Machine-learned estimates follow: all values approximate what the named method would give, and none is a calculation or measurement. Some random noise has been added.

Turning to an interstitial Zr atom paired with Ru on a lattice site (Zr_i–Ru_Ge) in diamond-cubic germanium (Fd-3m), the ML-HSE06 binding energy of the complex (positive means attraction) for neutral defects amounts to about 2.2 eV.
For the interstitial detachment energy (cost of moving the added interstitial far from the cluster, all species neutral) of Ge containing an interstitial Ag atom attached to the vacancy-dopant cluster In3V, ML-HSE06 yields about 2.1 eV.
ML-HSE06 puts the complex binding energy (neutral defects, positive if bound) for the (Ge$_{Si}$ + Fe$_{i}$) complex in Si-I at about -0.2 eV.
Going by ML-HSE06, the incremental binding energy (separate cluster and interstitial minus the combined complex, all neutral) for an extra Pd atom between lattice sites held at the AsV cluster in α-Ge should be about 3.1 eV.
Checked the ML-HSE06 total vacancy-dopant binding energy for a vacancy with one C and two Be on neighbouring lattice sites in Ge (remark: all defects neutral) and got 1.7 eV.
The binding energy of the complex (positive if bound) for neutral defects that ML-HSE06 assigns to a phosphorus–aluminum defect pair (P_Ge–Al_Ge) in diamond-cubic germanium (Fd-3m) is about 1.7 eV.
